Machine-learning estimates for real and hypothetical materials.

Calculations on Zn2La (space group C2/m) with ML-r2SCAN yield a reflectance at a wavelength of 450 nm of 59.9 %.

With ML-r2SCAN, we obtain for Cu2TiAg (space group F-43m) a reflectance at a wavelength of 450 nm of 43.1 %.

Calculations on Ir2SnCuAl3Ti (space group P2) with ML-r2SCAN yield a reflectance at a wavelength of 450 nm of 48.1 %.

Calculations on Cu4Ti3Ge4 (space group Pm) with ML-r2SCAN yield a reflectance at a wavelength of 450 nm of 48.8 %.

Calculations on Tm3Mn3GaSiSn (space group I-42m) with ML-r2SCAN yield a reflectance at a wavelength of 450 nm of 44.4 %.

With ML-r²SCAN+rVV10, we obtain for Ba4Se3 (space group R-3m) a reflectance at a wavelength of 450 nm of 17.1 %.

Calculations on AuAgCa2 (space group Pmm2) with ML-r2SCAN yield a reflectance at a wavelength of 450 nm of 58.1 %.

Calculations on Ta8C7 (space group C2/m) with ML-r2SCAN yield a reflectance at a wavelength of 450 nm of 52.4 %.

Calculations on Mo2SrAg3O9 (space group P-3m1) with ML-r2SCAN yield a reflectance at a wavelength of 450 nm of 20.6 %.

With ML-r2SCAN, we obtain for Au2Pd3Ni2Cu3Ga5Ba5 (space group Pmmn) a reflectance at a wavelength of 450 nm of 46.8 %.

Calculations on Ta4InSiN2 (space group P-6m2) with ML-r2SCAN yield a reflectance at a wavelength of 450 nm of 52.1 %.

Calculations on BiNbHf2Se8 (space group P-6) with ML-r²SCAN+rVV10 yield a reflectance at a wavelength of 450 nm of 28.9 %.

With ML-r2SCAN, we obtain for Nb3Se (space group R-3c) a reflectance at a wavelength of 450 nm of 57.6 %.

Calculations on TiGePd (space group Cmcm) with ML-r2SCAN yield a reflectance at a wavelength of 450 nm of 49.7 %.

With ML-r2SCAN, we obtain for ScZn6Ga4 (space group Cmmm) a reflectance at a wavelength of 450 nm of 72.0 %.

With ML-r2SCAN, we obtain for MoCrCu4 (space group F-43m) a reflectance at a wavelength of 450 nm of 61.4 %.